Estimated by a model fitted to DFT

## sphalerite-type CdTe, pair made of a Si-for-Te substitution and a K-for-Cd substitution
ML-predicted HSE06 results
binding energy E_b (E_F at the CBM, positive = bound): -0.56 eV

## cubic Sc2O3 [Ia-3], pair made of a F-for-O substitution and a B-for-Sc substitution
ML-predicted HSE06 results
remark: shallow levels aren't counted
transition level ε(1−/0) measured from the VBM: 5 eV

## SiGe [F-43m], Re migration by the interstitial mechanism, ordered zinc-blende, charge +1
ML-estimated r2SCAN results
migration barrier: 1.39 eV

## bromellite (BeO), pair made of a Zr-for-Be substitution and a Ba-for-Be substitution
estimated HSE06 results
binding energy E_b ((Ba_Be-Zr_Be) (q = 0) formed from Ba_Be (q = 0) + Zr_Be (q = 0), positive = bound): 0.83 eV

## orthorhombic Si2N2O [Cmc21], Mg_i diffusion, q = 0
estimated HSE06 results
migration barrier: 0.7 eV

## wurtzite GaN, pair made of a missing N atom and a Se-for-N substitution
surrogate HSE06 results
remark: shallow levels aren't counted
transition level ε(0/1+) measured from the VBM: 2.55 eV

## cubic ZnSe, pair made of a Mg-for-Zn substitution and a Li-for-Zn substitution
surrogate HSE06 results
binding energy E_b (E_F at the CBM, positive = bound): 0.03 eV

## β-Si3N4 [P63/m], Ti on Si's site next to interstitial Mn
ML-HSE06 results
remark: shallow levels aren't counted
transition level ε(2+/3+) measured down from the CBM: 5.57 eV

## 4H-SiC, pair made of a P-for-C substitution and a F-for-Si substitution
ML-HSE06 results
binding energy E_b ((F_Si-P_C) (q = -2) formed from F_Si (q = -3) + P_C (q = +1), positive = bound): 3.5 eV

## α-Al2O3 [R-3c], Ca on Al's site next to Fe on Al's site
surrogate HSE06 results
binding energy E_b ((Ca_Al-Fe_Al) (q = 0) formed from Ca_Al (q = -1) + Fe_Al (q = +1), positive = bound): 0.89 eV

## beta-Ga2O3 [C2/m], pair made of a P-for-O substitution and an Al-for-Ga substitution
surrogate HSE06 results
binding energy E_b ((Al_Ga-P_O) (q = +3) formed from Al_Ga (q = 0) + P_O (q = +3), positive = bound): 0.03 eV

## wurtzite ZnO [P63mc], Al on Zn's site next to Te on O's site
ML-predicted HSE06 results
binding energy E_b (neutral pair from neutral constituents, positive = bound): -0.04 eV

## HfZrO4 [Pc], pair made of the F interstitial and a Ca-for-Hf substitution, ordered alloy structure
estimated HSE06 results
binding energy E_b ((Ca_Hf-F_i) (q = -3) formed from Ca_Hf (q = -2) + F_i (q = -1), positive = bound): 0.24 eV

## diamond-cubic Ge [Fd-3m], vacancy-assisted diffusion of substitutional F on Ge sites, q = 0
surrogate HSE06 results
migration barrier: 1.6 eV

## wurtzite AlN [P63mc], Ru_i diffusion, q = +3
surrogate HSE06 results
migration barrier: 2.48 eV

## monoclinic ZrO2, pair made of the K interstitial and a Ta-for-Zr substitution
ML-predicted HSE06 results
remark: shallow levels aren't counted
transition level ε(1−/0) measured from the VBM: 5.11 eV